These calculated values have been blurred a little, so none is exact

| compound | space group | case | functional | remark | result |
|---|---|---|---|---|---|
| wurtzite GaN | P63mc | F on N's site next to Zn on Ga's site | approximate HSE | - | pair binding energy ((F_N–Zn_Ga)⁻ from F_N⁰ + Zn_Ga⁻, energy released on pairing) 0.68 eV |
| 4H-silicon carbide | P63mc | interstitial C adjacent to Si-site Mg | approximate HSE | Mg_Si–C_i can rearrange into a lower defect | pair binding energy ((Mg_Si–C_i)⁰ from Mg_Si⁻ + C_i⁺, energy released on pairing) 2.76 eV |
| ZB gallium(III) arsenide | - | H interstitial adjacent to Ga-site Zn | approximate HSE | - | pair binding energy (neutral pair from neutral constituents, energy released on pairing) 2.13 eV |
| α-aluminium oxide | - | Cu interstitial adjacent to O-site N | approximate HSE | - | pair binding energy ((N_O–Cu_i)²⁺ from N_O⁰ + Cu_i²⁺, energy released on pairing) 0.98 eV |